Learned estimates of DFT results for known or invented materials:

ML-r2SCAN+rVV10 run on C30H15BrN9 (P1) finished: hole mass = 4.3 m_e
ML-r2SCAN+rVV10 with HSE06 band edges run on tetragonal InGaSb₂(100) [zincblende (110)] on top of cubic Ge(110) finished: valence offset (film less substrate) = -0.23 eV
ML-HSE06 run on amorphous germanium-arsenic-selenium-sulfur (18 at.% Ge, 5 at.% As, 18 at.% Se and 59 at.% S) (remark: a learned potential made the glass) finished: estimated gap without tail states = 2.91 eV
ML-r²SCAN run on triclinic CdNiGe₂O₆ (P1) finished: hole mass = 7.1 m_e
ML-r²SCAN run on amorphous cobalt-boron-carbon (67 at.% Co, 19 at.% B and 14 at.% C) (remark: a learned potential made the glass) finished: formation energy = 0.15 eV/atom
ML-HSE06 run on amorphous Te14Ga18S68 (remark: a learned potential made the glass) finished: estimated gap without tail states = 1.78 eV
ML-r²SCAN run on film of TiRe on F-terminated diamond(001) finished: interface energy = -1.94 J/m²
an ML model of a learned potential run on amorphous Si73Al27 oxynitride with 12% N finished: density = 2.44 g/cm³
ML-r2SCAN+rVV10 with HSE06 band edges run on tetragonal Si₃Ge(112) [diamond structure (110)] on top of hexagonal MoSe₂(0001) finished: valence offset (film less substrate) = 0.23 eV
ML-r2SCAN+rVV10 run on cubic YMg(100) grown on tetragonal AgInS₂(110) (remark: this method failed a lab check) finished: work of separation = 3.19 J/m²
ML-r2SCAN+rVV10 with HSE06 band edges run on tetragonal HgI₂(001) on top of tetragonal AlInP₂(100) [zincblende (110)] finished: valence offset (film less substrate) = -0.63 eV
ML-r2SCAN+rVV10 run on monolayer WSSe (S side down) on Fe(110) finished: unrelaxed work of separation = 1.40 J/m²